Approximate values from a learned model (not first-principles results).

* hexagonal La6Ir3In (0001) in P63mc, No. 186: ML-r²SCAN E_surf 0.74 J m⁻²